# Machine-learning estimates for known or invented materials

We ran ML-r2SCAN+rVV10 on the (0001) surface plane of Ag₂PdPt₇Au₁₄ (space group P6₃/mcm, No. 193) and found that its work function is 5.33 eV.